Estimates for ideal, clean interfaces

| formula | method | remark | work of separation [J/m²] |
|---|---|---|---|
| Pm-3m TiIr3(110) on Fm-3m NiSi2(110) | ML-estimated r2SCAN+rVV10 | - | 4.8 |
| cubic CaO (100) covered by orthorhombic Si2CN4 (100) | ML-estimated r2SCAN+rVV10 | - | 1.6 |
| CaF2-type NiSi2 (111) covered by hexagonal NiSb (0001) | ML-estimated r2SCAN+rVV10 | - | 3.8 |
| Fm-3m Ni(111) on C2/m NbTe2(10-1) | ML-estimated r2SCAN+rVV10 | - | 1.5 |
| cubic NaBr (100) covered by L12 Ni3Si (100) | ML-estimated r2SCAN+rVV10 | this method failed a lab check: work of separation | 0.6 |
| FeSi-structured RhSi (110)–TiN (001) interface | ML-estimated r2SCAN+rVV10 | this method has passed no lab check, and failed one on pairs that react | 1.7 |
| γ-Sr2GeSe4 (100) covered by rutile-type IrO2 (100) | ML-estimated r2SCAN+rVV10 | this method failed a lab check: work of separation | 0.8 |
| caesium chloride-structured RuSi (110)–Cu3Au (111) interface | ML-estimated r2SCAN+rVV10 | this method has passed no lab check, and failed one on pairs that react | 3 |
| P63mc GaN(0001)A on P-3m1 MgI2(0001) | ML-estimated r2SCAN+rVV10 | - | 0.2 |
| hexagonal Zn (10-10) covered by hexagonal YSi2 (11-20) | ML-estimated r2SCAN+rVV10 | - | 1.3 |
| C-terminated ζ-Fe2N-structured W2C (110)–Tl (0001) interface | ML-estimated r2SCAN+rVV10 | this method has passed no lab check, and failed one on pairs that react | 1.5 |
| face-centered cubic Rh (100) covered by monoclinic Pt3Si (110) | ML-estimated r2SCAN+rVV10 | - | 4.2 |
| I-42d CuAlS2(101) on P-3m1 Pr2O2Se(01-11) | ML-estimated r2SCAN+rVV10 | - | 0.7 |
| orthorhombic YGe3 (001) covered by orthorhombic Ir2Si (001) | ML-estimated r2SCAN+rVV10 | - | 3.1 |
| Pm-3m YZn(100) on I4/mcm Mo5Si3(110) | ML-estimated r2SCAN+rVV10 | - | 3.4 |
| cubic LiBr (100) covered by MgCu2-type HfMo2 (110) | ML-estimated r2SCAN+rVV10 | this method failed a lab check: work of separation | 0.8 |
| I4/mcm W2B(101) on Pm-3m ScRh3(100) | ML-estimated r2SCAN+rVV10 | - | 5.8 |
| Pm-3m Ni3Ge(111) on Pnma NiSi(001) | ML-estimated r2SCAN+rVV10 | - | 3.3 |
| I4/mcm Mo2B(101) on I4/mcm Ni2B(110) | ML-estimated r2SCAN+rVV10 | - | 5.1 |
| cubic LuNiSb (100) covered by tetragonal Ni3P (110) | ML-estimated r2SCAN+rVV10 | this method failed a lab check: work of separation | 2.5 |
| FeB-structured TiSi (001)–Pt (111) interface | ML-estimated r2SCAN+rVV10 | this method has passed no lab check, and failed one on pairs that react | 4.7 |
| orthorhombic Bi2SiO5 (100) covered by tetragonal SnO (001) | ML-estimated r2SCAN+rVV10 | - | 0.5 |
| Bi(0001) on SnO2(110) (rutile structure) | ML-estimated r2SCAN+rVV10 | this method failed a lab check: a work of adhesion's change between two substrates | 0.7 |
| P4/mmm K2PdCl4(001) on Fm-3m LiCl(100) | ML-estimated r2SCAN+rVV10 | - | 0.2 |
| trigonal Ni2In3 (10-10) covered by cubic MgAu (110) | ML-estimated r2SCAN+rVV10 | - | 2.1 |
| Cmcm TiSi2(010) on P213 RhSi(100) | ML-estimated r2SCAN+rVV10 | - | 3.1 |
| cubic MgPd (100) covered by TaN (10-10) [P-6m2] | ML-estimated r2SCAN+rVV10 | - | 2.3 |
| FeB-structured ZrSi (210)–Cd (0001) interface | ML-estimated r2SCAN+rVV10 | this method has passed no lab check, and failed one on pairs that react | 1.5 |
| cubic GaAs (100) covered by inverse perovskite Ti3InN (100) | ML-estimated r2SCAN+rVV10 | this method failed a lab check: work of separation | 3 |
| NiAl(110) on La-ended La2SiO5(010) (X1 oxyorthosilicate structure) | ML-estimated r2SCAN+rVV10 | this method failed a lab check: a work of adhesion's change between two substrates | 1.5 |
| cubic Cu3NbS4 (110) covered by orthorhombic Pd2B (101) | ML-estimated r2SCAN+rVV10 | this method failed a lab check: work of separation | 1.2 |
| cubic KBr (110) covered by orthorhombic Ru5Si3 (110) | ML-estimated r2SCAN+rVV10 | this method failed a lab check: work of separation | 0.7 |